Output of a DFT surrogate for possibly hypothetical materials.

With ML-r2SCAN+rVV10 with HSE06 band edges, we obtain for the ZrW2(110) [Fd-3m]/SrHfO3(010) [Pnma] interface (remark: this method failed a lab check) a ΦBn of 1.7 eV.
Calculations on the Cr(110) [Im-3m]/AlInN2(010) [Pmc2_1] [wurtzite (10-10)] interface with ML-r2SCAN+rVV10 with HSE06 band edges (remark: this method failed a lab check) yield a ΦBn of 0.4 eV.
Calculations on P4/nmm TaMoN(001) on R-3m Bi2Te3(0001) with ML-r2SCAN+rVV10 with HSE06 band edges (remark: this method failed a lab check) yield a ΦBn of -1.0 eV.
With ML-r2SCAN+rVV10 with HSE06 band edges, we obtain for the LaGa2(10-12) [P6/mmm]/Cs2TeCl6(100) [Fm-3m] interface, fit 2 (remark: this method failed a lab check) a ΦBn of 0.8 eV.
Calculations on the Ag(111) [Fm-3m]/SnWO4(100) [Pnna] interface, fit 2 with ML-r2SCAN+rVV10 with HSE06 band edges (remark: this method failed a lab check) yield a ΦBn of 0.1 eV.
Calculations on the ZrN(100) [Fm-3m]/SrZn2P2(0001) [P-3m1] interface with ML-r2SCAN+rVV10 with HSE06 band edges (remark: this method failed a lab check) yield a ΦBn of 0.3 eV.
Calculations on the MnBi(10-10) [P6_3/mmc]/ZnSb2O6(100) [P4_2/mnm] interface with ML-r2SCAN+rVV10 with HSE06 band edges (remark: this method failed a lab check) yield a ΦBn of -0.4 eV.
With ML-r2SCAN+rVV10 with HSE06 band edges, we obtain for the SrPd2(111) [Fd-3m]/NiSi3P4(102) [I-42m] interface (remark: this method failed a lab check) a ΦBn of 0.6 eV.
With ML-r2SCAN+rVV10 with HSE06 band edges, we obtain for the LaPt2(100) [Fd-3m]/CaAgP(10-10) [P-62m] interface (remark: this method failed a lab check) a ΦBn of 0.1 eV.
With ML-r2SCAN+rVV10 with HSE06 band edges, we obtain for P63/mmc RhTe(10-11) on C2221 Y3TaO7(010) (remark: this method failed a lab check) a ΦBn of 2.3 eV.
With ML-r2SCAN+rVV10 with HSE06 band edges, we obtain for the PdTe2(0001) [P-3m1]/CdSe(110) [F-43m] interface (remark: this method failed a lab check) a ΦBn of 0.3 eV.
With ML-r2SCAN+rVV10 with HSE06 band edges, we obtain for P63/mmc Ru(10-10) on I41/amd HfSiO4(110) (remark: this method failed a lab check) a ΦBn of 2.7 eV.
With ML-r2SCAN+rVV10 with HSE06 band edges, we obtain for P63/mmc Be(0001) on P63/mmc CuAlO2(11-20) (remark: this method failed a lab check) a ΦBn of 1.8 eV.
Calculations on the Cs(110) [Im-3m]/MoO3(100) [Pnma] interface with ML-r2SCAN+rVV10 with HSE06 band edges (remark: this method failed a lab check) yield a ΦBn of 0.2 eV.
Calculations on the Ru(10-11) [P6_3/mmc]/PrScO3(101) [Pnma] interface with ML-r2SCAN+rVV10 with HSE06 band edges (remark: this method failed a lab check; 4f levels left out) yield a ΦBn of 2.9 eV.
With ML-r2SCAN+rVV10 with HSE06 band edges, we obtain for the Fe3Si(110) [Fm-3m]/FeSe2(101) [Pnnm] interface (remark: this method failed a lab check) a ΦBn of 1.0 eV.